Estimates, from a fitted model

# ML-estimated highest phonon frequency ω_max [cm⁻¹]; ML-estimated thermal conductivity [W/(m K)]; ML-estimated volume modulus [GPa]; ML-estimated hardness H [GPa]
TmBiO3 617 1.5 90 5.3
InRb2CsF6 486 1.2 31.0 1.3
Ba0.2Sr1.8SnO4 705 2.3 128 6.4
Sn4Bi4Na5O16F 703 1.3 78 4.1
Ba2MgSO6 962 3.0 103 7.2
NaTeAsO5 882 2.0 44.6 3.5
K7Si3F19 744 1.6 24.5 1.2
Cs2TeF6 535 0.68 15.7 1.1